Estimated by a model fitted to DFT

PtSi (100)/cubic C (100) interface; surrogate r²SCAN+rVV10 (remark: this method failed a lab check: work of separation); work of interfacial separation 3.73 J/m^2
Cr (100)/NbGa3 (001) interface; surrogate r²SCAN+rVV10; work of interfacial separation 2.96 J/m^2
Fd-3m ZnAl2O4(111) on P63/mmc WSe2(0001); surrogate r²SCAN+rVV10; work of interfacial separation 0.85 J/m^2
PbSe (110)/AgGaTe2 (101) interface; surrogate r²SCAN+rVV10; work of interfacial separation 0.47 J/m^2
SrTl (111)/Al4C3 (0001) interface; surrogate r²SCAN+rVV10 (remark: this method failed a lab check: work of separation); work of interfacial separation 0.97 J/m^2
Ce(111) on V-ended V3Si(001) (A15 structure); surrogate r²SCAN+rVV10 (remark: this method has passed no lab check, and failed one on pairs that react); work of separation (WoS) 3.17 J/m^2
PdAs2 (111)/AuZn (111) interface; surrogate r²SCAN+rVV10; work of interfacial separation 2.05 J/m^2
Fm-3m YH2(111) on F-43m LuNiSb(100); surrogate r²SCAN+rVV10 (remark: this method failed a lab check: work of separation); work of interfacial separation 1.5 J/m^2